Output of a DFT surrogate for real and hypothetical materials (not first-principles results).

According to ML-r2SCAN meta-GGA, amorphous Ti83Y17 oxide (remark: a learned potential made the glass) has a static k value of 29.5.

At the ML-r2SCAN meta-GGA level, Ru$_{8}$Fe$_{3}$Y$_{3}$O$_{4}$ (space group P4/mmm) shows a shear elastic modulus of 87 GPa.